Surrogate-model predictions

{"compound": "HfB2 (10-11) [P6/mmm]/Bi (0001) [R-3m] interface", "method": "estimated r²SCAN+rVV10", "work of separation [J/m²]": 0.98}
{"compound": "Ti3Al (0001) [P63/mmc]/W (111) [Im-3m] interface", "method": "estimated r²SCAN+rVV10", "work of separation [J/m²]": 4.79}
{"compound": "Mg (0001) on OsO2 (110)", "method": "estimated r²SCAN+rVV10", "remark": "this method has passed no lab check, and failed one on pairs that react", "work of separation [J/m²]": 2.77}
{"compound": "Hf2N2S (01-11) [P-3m1]/Te (10-10) [P3121] interface", "method": "estimated r²SCAN+rVV10", "work of separation [J/m²]": 0.47}